# Machine-learning estimates for real and hypothetical materials (not calculations)

ML-r2SCAN meta-GGA run on LuY₃₅Mo₆O₇₂ [P1] finished: optical permittivity ε_opt = 4.27
ML-r2SCAN meta-GGA run on Zn₂V₂O₇ [C2/c] finished: effective mass of electrons = 3.3 m_e
ML-r2SCAN+rVV10 run on zirconium silicon aluminum oxynitride glass (Zr₀.₄Si₀.₃₃Al₀.₂₇O₁.₃₅₆N₀.₃₃₉) (remark: a learned potential made the glass) finished: elastic modulus = 130 GPa
ML-r2SCAN meta-GGA run on Ag₂PtO₃ [C2] finished: effective mass of electrons = 0.91 m_e
ML-HSE06 hybrid DFT run on Ca₃PuHfZrN₆ [C2/m] finished: estimated bandgap = 1.11 eV
ML-r2SCAN meta-GGA run on Li2Th5As7 [C2/m] finished: estimated bandgap = 0.00 eV
ML-r2SCAN meta-GGA run on PdSn/Si(001) interface, with segregated Sn finished: areal energy density of the interface = 0.78 J/m^2
ML-r2SCAN meta-GGA run on Ba₅AuSb₃ [Imma] (remark: without LO-TO splitting) finished: top zone-centre optical mode = 134 1/cm
ML-r2SCAN meta-GGA run on MnNi₃ [Pm3̄m], paired Mn-on-Ni and Ni-on-Mn antisites, charge: 0 finished: energy cost of swapping two nearby atoms = 1.06 eV
ML-r2SCAN with HSE06 band edges run on RuZn₃/AlGaAs₂(110) interface (remark: this method failed a lab check) finished: n-SBH = 0.89 eV
ML-r2SCAN with HSE06 band edges run on sodalite-type Mg₄P₆N₁₂S, substitutional Br impurity at the S site (Br_S) (remark: further charges may be stable) finished: (+/0) CTL above the VBM = 4.34 eV
an ML model of the study of adsorption in HSE06+D4 (starting from r2SCAN's structures) run on YVO4 [Pbcn], (010) surface finished: adsorption energy of hydrogen from HSE06 with the D4 dispersion correction = -0.12 eV